A fitted model's guesses for possibly hypothetical materials

ML-r2SCAN+rVV10 with HSE06 band edges run on tin (100) coating on β-silicon nitride-structured silicon nitride (10−10) finished: electron barrier = 3.48 eV
ML-r2SCAN run on Sn2(SO4)3 [R-3, no. 148], at 300 K finished: isotopically pure lattice thermal conductivity = 0.82 W/(m K)
ML-r2SCAN+rVV10 run on Ga2AsP (001) [P-4m2] [zincblende (100)]/LiRhO2 (10-14) [R-3m] junction (remark: this method failed a lab check) finished: work of separation = 1.64 J/m²
ML-r2SCAN with HSE06 band edges run on Mg3La on silicon (111), with segregated As (remark: this method failed a lab check) finished: electron barrier = 0.33 eV
an ML model of a learned potential run on amorphous Al35Sr33Si32 oxide finished: density = 3.28 g/cm³
ML-r2SCAN run on YZr2TlNi4As5 [P-3m1] finished: shear modulus = 42.4 GPa
ML-HSE06 run on Ni7GaV8O16 [P-1, no. 2] finished: predicted band gap = 1.06 eV
ML-r2SCAN run on Cs4AgAu3 [Pmm2] finished: predicted band gap = 0.00 eV
ML-r2SCAN run on Ta2CoN2 [Aem2, no. 39] finished: plasma frequency = 1.72 eV
ML-HSE06 run on RhGeTe [Pbca, no. 61], Br_{Te} (remark: further charges may be stable) finished: transition level above valence band (+1/0) = 0.59 eV
ML-HSE06 run on Y3NiSiSe7 [P63, no. 173] finished: electronic permittivity = 7.51
ML-r2SCAN run on (1 0 0)-oriented ScTi28SnBi14Pd10 surface [I4/mcm, no. 140] finished: surface energy = 1.12 J/m²